Estimated by a model fitted to DFT

estimated r²SCAN+rVV10 gives the La (111)/B-terminated VB₂ (0001) interface (remark: this method has passed no lab check, and failed one on pairs that react) an ideal work of separation (W_sep) of 4.12 J m⁻².
estimated r²SCAN+rVV10 gives P (010) (Cmce)/ScVO₄ (101) (I4₁/amd) a separation work of 0.44 J m⁻².
estimated r²SCAN+rVV10 predicts that ZrSi₂ (010) (Cmcm)/AgInTe₂ (110) (I4̄2d) (remark: this method failed a lab check: work of separation) has a separation work of 1.71 J m⁻².
estimated r²SCAN+rVV10 gives Cu₂ZnSnSe₄ (100) (I4̄)/KMgF₃ (110) (Pm3̄m) a separation work of 0.39 J m⁻².
estimated r²SCAN+rVV10 predicts that I4/m Nb21S8(100) on Immm Sr2PdO3(001) (remark: this method failed a lab check: work of separation) has a separation work of 1.71 J m⁻².
estimated r²SCAN+rVV10 predicts that HoTl (100) (Pm3̄m)/HfSe₂ (0001) (P3̄m1) (remark: this method failed a lab check: work of separation) has a separation work of 1.69 J m⁻².
estimated r²SCAN+rVV10 gives Ti (101̄0) (P6₃/mmc)/HfIr₃ (111) (Pm3̄m) a separation work of 5.35 J m⁻².
estimated r²SCAN+rVV10 predicts that the V (110)/PdSi (011) interface (remark: this method has passed no lab check, and failed one on pairs that react) has an ideal work of separation (W_sep) of 3.91 J m⁻².
estimated r²SCAN+rVV10 predicts that Ni₃P (110) (I4̄)/CuRhO₂ (011̄2) (R3̄m) (remark: this method failed a lab check: work of separation) has a separation work of 2.02 J m⁻².
estimated r²SCAN+rVV10 predicts that Al (100) (Fm3̄m)/Ti₃Se₄ (101̄0) (P6₃/m) has a separation work of 1.35 J m⁻².
estimated r²SCAN+rVV10 predicts that NiGe (011) (Pnma)/PrNbO₄ (221̄) (C2/c) (remark: this method failed a lab check: work of separation) has a separation work of 0.95 J m⁻².
estimated r²SCAN+rVV10 gives LiTl (111) (Pm3̄m)/Ba₅Nb₄O₁₅ (0001) (P3̄m1) (remark: this method failed a lab check: work of separation) a separation work of 1.42 J m⁻².
estimated r²SCAN+rVV10 gives Ca₃SnO (110) (Pm3̄m)/Rb₂PtCl₆ (110) (Fm3̄m) a separation work of 1.47 J m⁻².
estimated r²SCAN+rVV10 gives Hf₅Ge₃ (101̄0) (P6₃/mcm)/CuS₂ (100) (Pa3̄) a separation work of 4.07 J m⁻².
estimated r²SCAN+rVV10 gives TiSi₂ (010) (Cmcm)/Bi₂Se₃ (0001) (R3̄m) (remark: this method failed a lab check: work of separation) a separation work of 1.32 J m⁻².
estimated r²SCAN+rVV10 gives Nb₃Se₄ (112̄0) (P6₃/m)/LuPd (100) (Pm3̄m) a separation work of 1.97 J m⁻².